Surrogate-model predictions for possibly hypothetical materials.

crystal, space group, system, functional, remark, result
orthorhombic Be2SiS4, Pnma, -, ML-DD-r²SCANH, -, predicted bandgap energy 4.48 eV
Th2CoSn2Rh, F-43m, (100) surface, ML-DFT (r2SCAN), -, surface energy σ 1.25 J/m2
Nb2Rh9Te2, Cccm, (011) surface, ML-DFT (r2SCAN), -, work function φ 4.47 eV
a-Ga0.1Ge0.05As0.12Se0.61S0.12, -, -, an ML model of a learned potential, -, specific mass 4.05 g/cm³
monoclinic barium bromophosphate (Ba5(PO4)3Br), P2, -, ML-hybrid DFT (HSE06), -, predicted bandgap energy 6.43 eV
Hg2ZnSe3, Imm2, -, ML-r²SCAN+rVV10, -, average linear thermal expansion coefficient at 300 K 4.9 ppm/°C
tetragonal KNa3Tl2F8, I41/amd, (110) slab, ML-DFT (r2SCAN), -, E_vac − E_VBM 6.34 eV
a-Hf0.62Ge0.23Nb0.15O2.075, -, -, ML-r²SCAN+rVV10, a learned potential made the glass, elastic modulus (E) 114 GPa
tetragonal germanium(IV) sulfide (GeS2), I41/acd, "Cr substitutional on Ge, in the growth that favours it most", ML-r²SCAN+rVV10 with HSE06 band edges, further charges may be stable, defect formation enthalpy with the Fermi energy at midgap 1.44 eV
"amorphous aluminum silicon oxynitride (Si/(Al+Si) = 0.32, N/(N+O) = 0.3)", -, -, ML-r²SCAN+rVV10, a learned potential made the glass, gravimetric density 3.00 g/cm³
PbPaUS6, P-31c, -, ML-r²SCAN+rVV10, -, predicted bandgap energy 0.93 eV
TiN (110)/1L HfSe2 junction, -, -, ML-r²SCAN+rVV10 with HSE06 band edges, this method failed a lab check, electron injection barrier 0.14 eV
tetragonal La7IrV8O32, I-4, -, ML-r²SCANh, -, predicted bandgap energy 2.03 eV
monoclinic HfZrRh2Bi2, Pm, -, ML-DFT (r2SCAN), -, "directionally averaged lattice thermal conductivity κ_l at 300 K for a monoisotopic composition (Peierls–Boltzmann equation, r2SCAN) 9.1 W/m-K"
"F-43m CuCl(110) on P21/c La2SiO5(100), fit 2", -, -, ML-r²SCAN+rVV10, this method failed a lab check, work of separation (WoS) 0.80 J/m2
InCrV4O12, P1, -, ML-r²SCAN+U, -, predicted bandgap energy 0.69 eV
a-Ta0.6Sc0.4O2.1, -, -, ML-r²SCAN+rVV10, a learned potential made the glass, E_form -3.32 eV/atom
"ScB2 (10-11)/Li2Te (110) interface, fit 3", -, -, ML-r²SCAN+rVV10, this method failed a lab check, work of separation (WoS) 0.89 J/m2
CsCaGaF6, P-31c, -, ML-r²SCAN+rVV10, -, bulk modulus B 34.5 GPa
amorphous Al54Si46 oxynitride with 17% N, -, -, ML-DFT (r2SCAN), a learned potential made the glass, E_form -2.65 eV/atom
tetragonal PrHo2Zr6Si6, I4/mmm, -, ML-DFT (r2SCAN), -, bulk modulus B 108 GPa
"amorphous silicon yttrium scandium oxynitride (Y/(Si+Y+Sc) = 0.36, Sc/(Si+Y+Sc) = 0.09, N/(N+O) = 0.34)", -, -, an ML model of a learned potential, -, specific mass 3.82 g/cm³
Tc solute in Pt at 550 K, -, -, ML-DFT (r2SCAN), -, ΔG_seg (bulk → GB) 0.01 eV
a-As0.06Se0.59S0.35, -, -, ML-DFT (r2SCAN), a learned potential made the glass, ε(0) 6.83